Learned estimates of DFT results for possibly hypothetical materials (not calculations)

When Ta6V7 in R-3m is calculated with ML-r2SCAN meta-GGA, the bulk modulus is 206 GPa.
When Al3V4ZnGa4Ag4 in Pmn2_1, no. 31 is calculated with ML-r2SCAN meta-GGA, the plasma frequency is 2.13 eV.
We ran ML-r2SCAN+rVV10 on TlGd2InS4 in P-6m2, no. 187 and found that its electron effective mass is 1.45 electron masses.
When Ba4SrU3Cr2S15 in Cc is calculated with ML-r2SCAN+rVV10, the electron effective mass is 8.5 electron masses.
We ran ML-r2SCAN+rVV10 on a CdSbP(001) slab in C2, no. 5 and found that its ionization energy is 4.48 eV.
When CaHfTeO6 in Cmm2, no. 35 is calculated with ML-r2SCAN meta-GGA, the electron effective mass is 0.62 electron masses.
When the molybdenum diselenide monolayer/vanadium disulfide interface is calculated with ML-r2SCAN+rVV10, the unrelaxed work of separation is 0.35 J/m².
We ran ML-r2SCAN+rVV10 on the germanium monosulfide monolayer/nickel monoaluminide (110) interface and found that its unrelaxed work of separation is 1.31 J/m².
When a Mg2CrI6(51-1) slab in C2/m, no. 12 (from the bulk band edges) is calculated with ML-HSE06 hybrid DFT, the ionization energy is 6.02 eV.
When Sc2MgHfO6 in P4/n, no. 85 is calculated with ML-r2SCAN meta-GGA, the electron effective mass is 1.59 electron masses.
We ran ML-HSE06 hybrid DFT on Hf2TiPtSn2 in R3m and found that its predicted band gap is 0.79 eV.
When silicon on the antimony site (Si_Sb) in Ca2ScSbO6 in P2_1/c, no. 14 (in the growth that favours it most) is calculated with ML-r2SCAN with HSE06 band edges (remark: further charges may be stable), the formation energy with Fermi level in mid gap is 1.63 eV.
We ran an ML model of a learned potential on amorphous Si62Mg38 oxynitride with 8% N and found that its density is 2.56 g/cm³.
When NaAl2Ga4PS8 in Pnnm is calculated with ML-r2SCAN meta-GGA, the mean lattice thermal conductivity with one isotope of each element at 300 K by the Boltzmann equation in r2SCAN is 4.6 W/(m K).
When amorphous Hf0.8Ga0.2O1.9 deposited on gallium nitride is calculated with ML-r2SCAN with hybrid band edges (remark: a learned potential made the glass; this method failed a lab check), the electron barrier is 1.75 eV.
We ran ML-r2SCAN meta-GGA on Ca in an hcp Co matrix (T = 600 K) and found that its free energy of segregation to grain boundaries is -1.37 eV.
When a film of platinum (001) on lithium aluminate (100) is calculated with ML-r2SCAN+rVV10 with HSE06 band edges, the electron barrier is 3.06 eV.
When Ag2GeTe2S in F-43m, no. 216 is calculated with ML-r2SCAN meta-GGA, the predicted band gap is 0.00 eV.
We ran ML-HSE06 hybrid DFT on FrBrCl in I4/mmm and found that its predicted band gap is 3.42 eV.
When amorphous Mg0.4Zn0.36Sn0.24Ox is calculated with ML-r2SCAN meta-GGA (remark: a learned potential made the glass), the static dielectric constant is 12.7.
When LaCoRuGe2 in I-4m2, no. 119 is calculated with ML-r2SCAN meta-GGA, the formation energy is -0.63 eV per atom.
When KTaO3/NaSbO3 on GdScO3(001) is calculated with an ML model of a dielectric-dependent hybrid with spin–orbit coupling (remark: this method failed a lab check), the hole barrier from the first layer into the second is 0.41 eV.
When SrZn(CN2)2 in Ccce is calculated with ML-r2SCAN meta-GGA, the bulk modulus is 69 GPa.
We ran ML-r2SCAN meta-GGA on La6Sc2Al in Immm, no. 71 and found that its plasma frequency is 1.77 eV.